Q: What does ML-r2SCAN meta-GGA give for amorphous SiO2/HfO2 with an oxide layer of 75% Sr and 25% Tl (remark: a learned potential made the glass; this method failed a lab check; the HfO2 is largely crystalline)?
A: The threshold shift is -1.19 V.

Q: What does ML-r2SCAN meta-GGA give for Ti₄SiC₂ (Cmcm)?
A: The resistivity at 300 K is 33 μΩ cm.

Q: What does ML-r2SCAN meta-GGA give for O dissolved in Rh at 550 K?
A: The free energy of segregation to grain boundaries is -1.2 eV.

Q: What does ML-r2SCAN meta-GGA give for Mn₇Cr₃P₈ (R3)?
A: The plasma frequency is 1.4 eV.

Task: estimate the ML-r2SCAN with HSE06 band edges result for a Sn-on-La antisite (SnLa) in La₂SnO₅ (Pnma) (remark: further charges may be stable).
Answer: transition level above valence band (+1/0) 2.9 eV

Q: What does ML-r2SCAN+rVV10 give for a film of Hf(0001) on rhombohedral perovskite-structured LaAlO₃(101̄4) (remark: this method failed a lab check)?
A: The work of separation is 2.1 J/m².

Task: estimate the ML-HSE06 hybrid DFT result for Lu₅GeS₄ (P6/mmm).
Answer: predicted band gap 0.0 eV

Task: estimate the ML-r2SCAN+rVV10 result for the (110) surface of CsAgThS3 (Cmcm).
Answer: surface energy 0.5 J/m²

Task: estimate the ML-r2SCAN+rVV10 with HSE06 band edges result for tetragonal InGaP₂(100) [zincblende (110)] on a rhombohedral GaF₃(101̄4) substrate.
Answer: valence offset (film less substrate) 5.5 eV

Task: estimate the ML-r2SCAN meta-GGA result for amorphous silicon strontium yttrium oxide (Si₀.₄₅Sr₀.₂₉Y₀.₂₆O₁.₅₈) (remark: a learned potential made the glass).
Answer: predicted gap with tail states 4.4 eV

Q: What does ML-r2SCAN+rVV10 give for YScMn₆As₆ (P2₁/m)?
A: The formation energy is -0.7 eV per atom.

Task: estimate the ML-r2SCAN+rVV10 result for the TaS₂/single-layer BiOCl junction.
Answer: unrelaxed work of separation 0.2 J/m²

Task: estimate the ML-r2SCAN+rVV10 result for amorphous titanium zirconium aluminum oxide (Ti₀.₃₈Zr₀.₃₄Al₀.₂₈O₁.₈₆) (remark: a learned potential made the glass).
Answer: Young's modulus 137 GPa

Task: estimate the ML-r2SCAN with HSE06 band edges result for Ni at the Pt position (NiPt) in platinum tetrafluoride (Fdd2) (remark: further charges may be stable).
Answer: transition level above valence band (0/-1) 1.8 eV

Task: estimate the ML-r2SCAN+rVV10 result for Al₃CdAgTe₄Se (Cm) (remark: without LO-TO splitting).
Answer: highest zone-center phonon frequency 375 cm⁻¹

Q: What does ML-r2SCAN+rVV10 give for the (01-12) surface of Li5Ge2 (R-3m)?
A: The surface energy is 0.8 J/m².

Task: estimate the ML-r2SCAN meta-GGA result for CaZr2SnO7 (I41/a).
Answer: static dielectric constant 31

Task: estimate the ML-r2SCAN meta-GGA result for a film of crystalline Ta₃ZrN₄ on ZrO₂, with 2 interfacial O atoms per nm² (remark: a learned potential made the glass; this method failed a lab check).
Answer: effective work function 4.0 eV

Q: What does ML-r2SCAN meta-GGA give for Ba₄AlIr₂O₁₀ (Cmc2₁)?
A: The shear modulus is 42 GPa.

Q: What does ML-HSE06 + spin-orbit coupling give for In0.4375Ga0.5625As/In0.6875Ga0.3125As0.375P0.625 on InP0.875Sb0.125(001) (remark: this method failed a lab check)?
A: The hole barrier from the first layer into the second is 0.2 eV.

Task: estimate the ML-r2SCAN meta-GGA result for Cs2SrH6 (Fm-3m).
Answer: bulk modulus 13 GPa

Task: estimate the ML-r2SCAN meta-GGA result for Tl₄PbBi₃ (P3m1).
Answer: bulk modulus 29 GPa

Task: estimate the ML-r2SCAN+rVV10 result for C₃Li₉N₃O₃ (P1̄).
Answer: mean electron effective mass 1.8 electron masses

Task: estimate the ML-GW (G0W0 from r2SCAN) result for hafnium germanate (P31c).
Answer: predicted band gap 6.3 eV